Estimates for ideal, clean interfaces

| formula | theory | remark | work of separation W_sep [J m⁻²] |
|---|---|---|---|
| actinium dihydride (111) (Fm-3m) on palladium diarsenide (111) (Pa-3) | surrogate r2SCAN+rVV10 | - | 2.7 |
| SrSn (010) (Cmcm) on potassium auride oxide (110) (Pm-3m) | surrogate r2SCAN+rVV10 | this method failed a lab check: work of separation | 0.71 |
| molybdenum (110) (Im-3m) on LaCu2 (10-11) (P6/mmm) | surrogate r2SCAN+rVV10 | - | 3.12 |
| R-3m PtCoO2(0001) on Pm-3m SrTiO3(100) | surrogate r2SCAN+rVV10 | this method failed a lab check: work of separation | 3.01 |
| zirconium disilicide (010) (Cmcm) on neodymium disulfide (010) (P21/c) | surrogate r2SCAN+rVV10 | this method failed a lab check: work of separation | 2.11 |
| copper (111) (Fm-3m) on dihafnium silicide (211) (I4/mcm) | surrogate r2SCAN+rVV10 | - | 3.48 |
| I4/mmm In(110) on F-43m AlAs(110) | surrogate r2SCAN+rVV10 | this method failed a lab check: work of separation | 0.92 |
| lutetium (10-11) (P63/mmc) on magnesium chloride (0001) (P-3m1) | surrogate r2SCAN+rVV10 | this method failed a lab check: work of separation | 0.38 |
| chromium (111) (Im-3m) on ruthenium dioxide (101) (P42/mnm) | surrogate r2SCAN+rVV10 | - | 4.52 |
| zirconium diboride (11-20) (P6/mmm) on potassium fluoride (100) (Fm-3m) | surrogate r2SCAN+rVV10 | this method failed a lab check: work of separation | 0.73 |
| cobalt aluminide (110) (Pm-3m) on Ti8Se3 (001) (C2/m) | surrogate r2SCAN+rVV10 | - | 3.05 |
| lead (001) on a tugarinovite-structured molybdenum dioxide (100) substrate | surrogate r2SCAN+rVV10 | this method has passed no lab check, and failed one on pairs that react | 0.66 |
| rhodium (111) on a Zr-ended 211 MAX-structured zirconium tin carbide (0001) substrate | surrogate r2SCAN+rVV10 | this method has passed no lab check, and failed one on pairs that react | 5.44 |
| ruthenium (10-10) (P63/mmc) on Ti3AlN (100) (Pm-3m) | surrogate r2SCAN+rVV10 | - | 4.76 |
| titanium nitride (100) (Fm-3m) on Ba2BiSbO6 (01-12) (R-3) | surrogate r2SCAN+rVV10 | this method failed a lab check: work of separation | 0.9 |
| dinickel boride (211) (I4/mcm) on Mo3Ga (110) (Pm-3n) | surrogate r2SCAN+rVV10 | - | 4.74 |
| R-3m NaRhO2(0001) on P-62m SrP(10-10) | surrogate r2SCAN+rVV10 | - | 0.59 |
| gallium arsenide (100) (F-43m) on calcium zirconate (010) (Pnma) | surrogate r2SCAN+rVV10 | - | 1.33 |
| I4/mmm Ca4As2O(001) on P42/nmc ZrO2(001) | surrogate r2SCAN+rVV10 | - | 0.95 |
| tantalum nitride (11-20) (P-6m2) on potassium hydride (110) (Fm-3m) | surrogate r2SCAN+rVV10 | this method failed a lab check: work of separation | 1.36 |
| Ta3S2 (010) (Aem2) on silicon nitride (10-10) (P31c) | surrogate r2SCAN+rVV10 | this method failed a lab check: work of separation | 1.27 |
| R-3m Th3N4(01-15) on Fm-3m YN(100) | surrogate r2SCAN+rVV10 | - | 0.76 |
| chromium aluminum carbide (0001) (P63/mmc) on niobium tetratelluride (100) (P4/mcc) | surrogate r2SCAN+rVV10 | - | 2.09 |
| hafnium diboride (11-20) (P6/mmm) on tungsten (100) (Pm-3n) | surrogate r2SCAN+rVV10 | - | 5.42 |
| dysprosium dihydride (110) (Fm-3m) on Ta3B2 (110) (P4/mbm) | surrogate r2SCAN+rVV10 | - | 2.79 |
| ScPd3 (111) (Pm-3m) on lanthanum oxysulfide (0001) (P-3m1) | surrogate r2SCAN+rVV10 | this method failed a lab check: work of separation | 1.34 |
| Pt(001) on InTaO4(−111) (wolframite structure) | surrogate r2SCAN+rVV10 | this method failed a lab check: a work of adhesion's change between two substrates | 1.28 |
| Zr3Te (110) (I-4) on ruthenium (10-10) (P63/mmc) | surrogate r2SCAN+rVV10 | - | 5.21 |
| cobalt chromite (110) (Fd-3m) on neodymium(III) sulfide (101) (Pnma) | surrogate r2SCAN+rVV10 | - | 1.3 |
| copper gallium sulfide (101) (I-42d) on LiRhO2 (0001) (R-3m) | surrogate r2SCAN+rVV10 | - | 0.43 |
| TaMoN (001) (P4/nmm) on HgIn (10-14) (R-3m) | surrogate r2SCAN+rVV10 | - | 1.31 |
| Fm-3m HfC(100) on P63/mmc TaS2(0001) | surrogate r2SCAN+rVV10 | - | 1.02 |